Estimates, from a fitted model

Columns: ML-estimated band gap [eV]; ML-estimated incompressibility [GPa]
La2Mo3Se12 | 1.17 35.4
ZnGe0.3Sn0.7Sb2 | 0.33 56
CrTeBr | 1.00 19.5
tetragonal AgSmSeBr [P4/nmm] | 1.90 43.5
Ga1.2Al0.8O3 | 5.87 209
In0.8La0.2N | 1.37 127
hexagonal Ag0.45Na2.55LuSi2O7 [P63/m] | 4.59 92
Nb1.7Ta0.3Sn2O7 | 2.53 77
Si2Os | 0.94 222
Ga4CdAs4Se | 1.29 70
Na4SrP6O18 | 7.21 47.4
RbLa2Ag3Se5 | 1.85 42.6
Ag7Te3.75S0.25 | 0.33 55
GaCaBO3F2 | 6.39 89
AgCl2Cs2I | 3.74 15.7
In4N3P | 0.68 108
Gd0.2Sm0.8F3 | 8.82 91
cubic Ag12Mg4Rb6Se13 [Im-3] | 1.60 33.1
Na2Lu2SiO6 | 5.66 103
Zn0.99In0.01Se | 2.68 63
AlAgGeO4 | 3.80 79
Tl2MnSiTe4 | 1.06 21.8
Li0.98Zn0.05Ga0.02Ge1.95N3 | 3.83 138
Ag2ZnSr2GeP4 | 1.24 62
BaNa2SiS0.04Se3.96 | 3.23 30.0
K2Re0.9Se0.1H9 | 5.33 15.5
RuS1.96O0.04 | 1.39 193
BiFe2RbO5 | 1.79 81
Rb0.95Cs0.05GeB3O7 | 5.63 49.4
RuCdSr3O6 | 0.99 122
Tl4GeSe3.9S0.1 | 1.42 19.1
trigonal TiRb2F6 [P-3m1] | 5.97 24.6